Estimates for ideal, clean interfaces

{"formula": "film of Au(111) on ruthenium diboride-structured OsB2(110)", "xc": "ML-estimated r2SCAN+rVV10", "remark": "this method has passed no lab check, and failed one on pairs that react", "work of separation [J/m²]": 2.4}
{"formula": "α-Pt2Si(112)/monoclinic TiO(201)", "xc": "ML-estimated r2SCAN+rVV10", "work of separation [J/m²]": 2.9}
{"formula": "tetragonal CoGa3(001)/cubic BaMoO3(100)", "xc": "ML-estimated r2SCAN+rVV10", "work of separation [J/m²]": 2.2}
{"formula": "fcc Ag(100)/stannite Cu2CdGeTe4(001)", "xc": "ML-estimated r2SCAN+rVV10", "remark": "this method failed a lab check: work of separation", "work of separation [J/m²]": 1}
{"formula": "orthorhombic Ta5B6(010)/TiSi2(001) (Cmcm)", "xc": "ML-estimated r2SCAN+rVV10", "work of separation [J/m²]": 4.1}
{"formula": "hexagonal Sc5Ge3(10-10)/perovskite NdScO3(001)", "xc": "ML-estimated r2SCAN+rVV10", "remark": "this method failed a lab check: work of separation", "work of separation [J/m²]": 2.3}
{"formula": "tetragonal BaSe3(100)/cubic BaF2(111)", "xc": "ML-estimated r2SCAN+rVV10", "work of separation [J/m²]": 0.5}
{"formula": "hexagonal InN(11-20)/orthorhombic Rb2PtS2(011)", "xc": "ML-estimated r2SCAN+rVV10", "work of separation [J/m²]": 0.6}
{"formula": "fcc Al(100)/B2 YAg(111)", "xc": "ML-estimated r2SCAN+rVV10", "work of separation [J/m²]": 2.3}
{"formula": "cubic ScPt3(110)/β-PbF2(110)", "xc": "ML-estimated r2SCAN+rVV10", "remark": "this method failed a lab check: work of separation", "work of separation [J/m²]": 1.7}
{"formula": "In(101) on IrSi(011) (MnP structure)", "xc": "ML-estimated r2SCAN+rVV10", "remark": "this method has passed no lab check, and failed one on pairs that react", "work of separation [J/m²]": 1.9}
{"formula": "cubic Ir(111)/tetragonal TiAl(101)", "xc": "ML-estimated r2SCAN+rVV10", "work of separation [J/m²]": 5.5}
{"formula": "hexagonal Co(0001)/hexagonal MnAs(10-10)", "xc": "ML-estimated r2SCAN+rVV10", "work of separation [J/m²]": 2.5}
{"formula": "cubic TaIr3(110)/cubic Ca(100)", "xc": "ML-estimated r2SCAN+rVV10", "work of separation [J/m²]": 3.1}
{"formula": "cubic LaRu2(100)/cubic LaPt2(100)", "xc": "ML-estimated r2SCAN+rVV10", "work of separation [J/m²]": 3.7}
{"formula": "Fm-3m CdF2(110) on Fm-3m Na2S(110)", "xc": "ML-estimated r2SCAN+rVV10", "work of separation [J/m²]": 1.1}
{"formula": "tetragonal Nb3B2(111)/half-Heusler LiAlSi(110)", "xc": "ML-estimated r2SCAN+rVV10", "remark": "this method failed a lab check: work of separation", "work of separation [J/m²]": 2.8}
{"formula": "cubic Mo3Ga(111)/hexagonal YGa2(11-20)", "xc": "ML-estimated r2SCAN+rVV10", "work of separation [J/m²]": 3.7}
{"formula": "L12 VIr3(110)/cubic Co2MnSi(111)", "xc": "ML-estimated r2SCAN+rVV10", "work of separation [J/m²]": 4.9}
{"formula": "C2/m MnPS3(001) on Fm-3m SrS(100)", "xc": "ML-estimated r2SCAN+rVV10", "work of separation [J/m²]": 0.3}
{"formula": "rhombohedral Ga2O3(01-12)/rhombohedral MgPSe3(0001)", "xc": "ML-estimated r2SCAN+rVV10", "work of separation [J/m²]": 0.4}
{"formula": "orthorhombic TlI(010)/tetragonal AgYTe2(101)", "xc": "ML-estimated r2SCAN+rVV10", "work of separation [J/m²]": 0.4}
{"formula": "F-43m ZnTe(110) on Im-3 IrAs3(110)", "xc": "ML-estimated r2SCAN+rVV10", "work of separation [J/m²]": 1}
{"formula": "β-Mo2N(001)/cubic MgPd(100)", "xc": "ML-estimated r2SCAN+rVV10", "work of separation [J/m²]": 2.9}